Estimated by a model fitted to DFT

## Ta(100) grown on Na2O(110)
surrogate r²SCAN+rVV10 results
remark: this method failed a lab check: work of separation
work of separation: 2.13 J m-2

## P42/mnm TaO2(110) on F-43m NdPdBi(100)
surrogate r²SCAN+rVV10 results
remark: this method failed a lab check: work of separation
work of separation: 1.58 J m-2

## Rh(100) grown on ZrSi(010)
surrogate r²SCAN+rVV10 results
work of separation: 6.21 J m-2

## Pm-3n Nb3Pt(110) on I41/a CaZnF4(001)
surrogate r²SCAN+rVV10 results
remark: this method failed a lab check: work of separation
work of separation: 1.79 J m-2

## Ir(110) grown on ScVO4(110)
surrogate r²SCAN+rVV10 results
remark: this method failed a lab check: work of separation
work of separation: 1.43 J m-2

## ZrRu(110) grown on CuInS2(110)
surrogate r²SCAN+rVV10 results
remark: this method failed a lab check: work of separation
work of separation: 2.45 J m-2

## PbSe(100) grown on KNdTe2(10-11)
surrogate r²SCAN+rVV10 results
work of separation: 0.37 J m-2

## P63/mmc PtSb(10-10) on P-3m1 Co2AlSi2(0001)
surrogate r²SCAN+rVV10 results
work of separation: 1.48 J m-2